Surrogate-model predictions for possibly hypothetical materials (not simulated directly)

We ran ML-r²SCAN+rVV10 on HgCs2Br4 (space group #62) and found that its average electron effective mass is 0.56 mₑ.

When Ag4Pd5Ga2 (space group P2/m) is calculated with ML-r2SCAN, the unscreened plasma frequency is 5.12 eV.

We ran ML-r²SCAN+rVV10 on WFeCs2S4 (space group #70) and found that its effective mass (holes) is 2.94 mₑ.

We ran ML-r2SCAN on a crystalline Hf3TaN4 gate electrode on Al2O3, interfacial oxygen 2 nm⁻² (remark: a learned potential made the glass) and found that its unrelaxed work of separation is 3.10 J m⁻².

When the junction between Ca0.5Pb0.5Hf0.5Ti0.5O3 and Sr0.5Pb0.5Zr0.75Sn0.25O3, (001) orientation, at the in-plane lattice constant of BaZrO3 is calculated with an ML model of a dielectric-dependent hybrid + spin-orbit coupling (remark: this method failed a lab check), the valence-band edge of Ca0.5Pb0.5Hf0.5Ti0.5O3 above that of Sr0.5Pb0.5Zr0.75Sn0.25O3 is 0.34 eV.

We ran ML-r2SCAN on a-Zr0.83Y0.17O1.64N0.18 (remark: a learned potential made the glass) and found that its zero-frequency dielectric constant is 24.1.

When Bi2O2(SeO4) (space group C2/c) (at 300 K) is calculated with ML-r2SCAN, the phonon thermal conductivity of the isotopically pure crystal is 1.49 W/m·K.

When Cu2CdSiS4(010) on top of tetragonal GeO2(100) is calculated with ML-r²SCAN+rVV10 with HSE06 band edges, the valence-band edge of Cu2CdSiS4 above that of GeO2 is 3.29 eV.